Estimates, from a fitted model

For each compound: ML-estimated melting temperature T_m [K]; ML-estimated thermal conductivity [W/(m K)]
Rb3PrF6 is 1267 1.10
Zn2Cr3Se2 is 1239 1.99
rhombohedral LuBr3 (space group #148) is 1216 1.55
Ti4BeZn3Te12 is 1137 0.89
GaPbTe3 is 869 0.60
CuRe2Se3I (space group F-43m) is 1101 1.17
Cu0.1Sn0.9O2 is 1790 20.0
SnBr is 522 0.86
Mn2S7 is 923 2.88
CdSi3 is 905 9.1
LaOs is 1802 14.1
LiSb2Br7 is 495 0.465
Si8H4.2F1.8S2 is 671 5.7
Rh5Sr is 1846 26.8
Mg2Cd11S13 is 1550 4.46
InCl9Co3 is 714 1.35
Sr2CuSi2Se7 is 1193 0.76
KBr0.86Cl0.14 is 971 2.60
CsSb2 is 936 0.78
SrNi2 is 1239 19.1
Li4Ta3Al3O14 is 1732 3.17